{"compound": "B2GaRh", "space_group": "P2_1/m", "method": "ML-r²SCAN", "bulk modulus [GPa]": 190}
{"compound": "Nb5KTe8", "space_group": "C2/m", "method": "ML-r²SCAN+rVV10", "bulk modulus [GPa]": 54}
{"compound": "La8As4Se3", "space_group": "C2/m", "method": "ML-r²SCAN+rVV10", "bulk modulus [GPa]": 65}
{"compound": "BiMnZnInO6", "space_group": "Pna21", "method": "ML-r²SCAN", "bulk modulus [GPa]": 146}
{"compound": "K3Na3Mg3Al2S12", "space_group": "P-1", "method": "ML-r²SCAN+rVV10", "bulk modulus [GPa]": 30}
{"compound": "AuHf3", "space_group": "Pm-3n", "method": "ML-r²SCAN", "bulk modulus [GPa]": 137}
{"compound": "Mg2CaTeO6", "space_group": "P1", "method": "ML-r²SCAN+U", "bulk modulus [GPa]": 130}
{"compound": "BeV2GaReMo", "space_group": "P4mm", "method": "ML-PBEsol", "bulk modulus [GPa]": 215}
{"compound": "Ba6Na3Sr3Sb4Rh2O27", "space_group": "Pmm2", "method": "ML-r²SCAN", "bulk modulus [GPa]": 101}
{"compound": "VMgLa2N", "space_group": "P2/c", "method": "ML-PBEsol", "bulk modulus [GPa]": 62}
{"compound": "TiLa2N3", "space_group": "P4/nmm", "method": "ML-r²SCAN", "bulk modulus [GPa]": 139}
{"compound": "Mo2PdGe6", "space_group": "C222", "method": "ML-r²SCAN", "bulk modulus [GPa]": 152}
{"compound": "NdAu3O6", "space_group": "P63/mmc", "method": "ML-r²SCAN", "bulk modulus [GPa]": 102}
{"compound": "CrPd2Au", "space_group": "P4/mmm", "method": "ML-r²SCAN", "bulk modulus [GPa]": 160}
{"compound": "WRhMo4HfDy5La", "space_group": "Pmmn", "method": "ML-r²SCAN", "bulk modulus [GPa]": 87}
{"compound": "La3Sc3AlSiAg4", "space_group": "P4/mmm", "method": "ML-r²SCAN", "bulk modulus [GPa]": 66}